* Ta2O5(100) deposited on cubic ZnS(110), coincidence cell 2: ML-r2SCAN+rVV10 with HSE06 band edges CBO (Ta2O5 relative to ZnS) -1.00 eV
* Fm-3m NaCl(100) on Ia-3 Gd2O3(110): ML-r2SCAN+rVV10 with HSE06 band edges (remark: 4f levels left out) CBO (NaCl relative to Gd2O3) 0.18 eV
* KPrO2(10-14) deposited on MgGeN2(120): ML-r2SCAN+rVV10 with HSE06 band edges (remark: 4f levels left out) CBO (KPrO2 relative to MgGeN2) -0.02 eV
* Fm-3m KCl(100) on Cmc21 Ca3Ti2O7(100): ML-r2SCAN+rVV10 with HSE06 band edges CBO (KCl relative to Ca3Ti2O7) 0.94 eV
* Na2Se(111) deposited on trigonal La2O3(0001): ML-r2SCAN+rVV10 with HSE06 band edges CBO (Na2Se relative to La2O3) -1.19 eV
* HfS2(0001) deposited on AlGa3N4(010) [wurtzite (11-20)]: ML-r2SCAN+rVV10 with HSE06 band edges CBO (HfS2 relative to AlGa3N4) -2.32 eV
* P-3m1 HfS2(0001) on 4H SiC(0001)A: ML-r2SCAN+rVV10 with HSE06 band edges CBO (HfS2 relative to SiC) -1.12 eV
* MgF2(100) deposited on K2S3(110), coincidence cell 2: ML-r2SCAN+rVV10 with HSE06 band edges CBO (MgF2 relative to K2S3) 1.29 eV
* Mg2NF(101) deposited on BaSrTi2O6(110) [perovskite (100)]: ML-r2SCAN+rVV10 with HSE06 band edges CBO (Mg2NF relative to BaSrTi2O6) 1.79 eV
* Rb2S(111) deposited on Ge(110), coincidence cell 2: ML-r2SCAN+rVV10 with HSE06 band edges CBO (Rb2S relative to Ge) 1.67 eV
* V2MoO8(010) deposited on cubic ZnS(110): ML-r2SCAN+rVV10 with HSE06 band edges CBO (V2MoO8 relative to ZnS) -2.54 eV
* P63/mmc K3P(10-10) on Pbam PbZrO3(001): ML-r2SCAN+rVV10 with HSE06 band edges CBO (K3P relative to PbZrO3) -0.58 eV